| Formula | Space group | System | Theory | Remark | Result |
|---|---|---|---|---|---|
| Mg3BaGa8O16 | P1 | (1-10) surface | ML-r2SCAN | - | surface energy σ 1.28 J m-2 |
| Ag6BiBr11PoRb4 | C2/m | - | ML-r2SCAN+rVV10 | - | conduction-band effective mass 0.39 m₀ |
| Ca3Pr2O6 | I4/mmm | O migration by the vacancy mechanism, charge: -2, path: the easiest | ML-HSE06 on a learned potential's paths | - | migration energy ΔEm 0.49 eV |
| NbTe2(10-1) on a SrGeO3(11-1) substrate | - | - | ML-r2SCAN+rVV10 | this method failed a lab check | work per unit area to separate the interface into two free surfaces 0.39 J m-2 |
| Hf2Mn15Si5Sn12Zr6 | R-3m | - | ML-r2SCAN | - | estimated band gap Eg 0.00 eV |
| Be2Ca3O5 | C2 | - | ML-r2SCAN | - | estimated band gap Eg 4.43 eV |
| S3Ta | P2_1/m | - | ML-r2SCAN+rVV10 | - | plasma energy 2.73 eV |
| AlNaS2 | R-3m | - | ML-r2SCAN | - | high-frequency relative permittivity 4.70 |
| AlGaS3TeZn | P1 | - | ML-HSE06 | - | estimated band gap Eg 3.08 eV |
| RuOI2 bilayer | - | - | ML-r2SCAN+rVV10 | this method failed a lab check | energy per unit area required to separate the layers 0.290 J m-2 |
| Fm-3m Li3Sb(110) on Fm-3m RbCl(110) | - | - | ML-r2SCAN+rVV10 with HSE06 band edges | - | hole barrier from Li3Sb into RbCl 5.17 eV |
| CoInS7Sc3 | P6_3 | - | ML-r2SCAN | - | hole effective mass mp* 3.16 m₀ |
| TaAl on amorphous HfO2 | - | - | ML-r2SCAN | a learned potential made the glass | W_sep (unrelaxed) 2.23 J m-2 |
| Au3Cu/Si(110), with interfacial Ag | - | - | ML-r2SCAN with HSE06 band edges | this method failed a lab check | barrier height ΦBn 0.69 eV |
| Re | P6_3/mmc | dilute Al impurity | ML-r2SCAN | - | enthalpy of solution from the pure element -0.18 eV |
| LaAlO3–AgSbO3 heterointerface on KSbO3(001) | - | - | an ML model of a dielectric-dependent hybrid + SOC | this method failed a lab check | hole barrier from LaAlO3 into AgSbO3 -0.58 eV |
| AgCl6Tl2V | C2/m | - | ML-r2SCAN+U | - | conduction-band effective mass 10.0 m₀ |
| As2CuPtSr | P4/nmm | - | ML-r2SCAN | - | estimated band gap Eg 0.00 eV |
| NiAl(110) coating on B2O3(01−11) | - | - | ML-r2SCAN+rVV10 with HSE06 band edges | - | barrier height ΦBn 3.33 eV |
| ZnO-SnO2-In2O3-WO3 glass (molar ratio 44.9:30.3:12.4:12.4) | - | - | ML-r2SCAN | a learned potential made the glass | ε(0) 15.6 |
| MoTe2 monolayer in contact with Nb(100) | - | - | ML-r2SCAN+rVV10 with HSE06 band edges | this method failed a lab check | barrier height ΦBn 0.66 eV |
| B2Na3O6Y | Pnnm | - | ML-r2SCAN | - | high-frequency relative permittivity 2.62 |
| EuGd2Te4 | Pnma | - | ML-r2SCAN | without LO-TO splitting | highest-frequency Γ mode without LO–TO splitting 158 cm⁻¹ |
| Ag2Al2GeS6 | C2/m | - | ML-r2SCAN | - | estimated band gap Eg 1.56 eV |